Predictions of a model fitted to DFT for materials that may not exist.

1. (10-11) AsFeNi₂Se₇Sr surface (P-3): ML-r²SCAN+U+rVV10 ionization potential (IP) 5.30 eV
2. (011) BrO₈TmW₂ surface (P2/c): ML-DFT-r2SCAN (remark: 4f levels left out) ionization potential (IP) 7.45 eV
3. IrI4 (C2/m), (001) surface: ML-r²SCAN+rVV10 ionization potential (IP) 5.87 eV
4. (001) ordered inverse spinel Mn₂O₄Ti surface: ML-r²SCAN+U ionization potential (IP) 4.74 eV
5. (011) Ba₂SiSnTe₅ surface (Pnma): ML-r²SCAN+rVV10 ionization potential (IP) 4.47 eV
6. CuAl2Sn2As5 (C2), (001) surface: ML-DFT-r2SCAN ionization potential (IP) 4.99 eV
7. (010) AlN₄Y₃ surface (Cm): ML-DFT-r2SCAN ionization potential (IP) 3.09 eV
8. (01-12) hexagonal CdH₂O₂ surface: ML-r²SCAN+rVV10 ionization potential (IP) 5.68 eV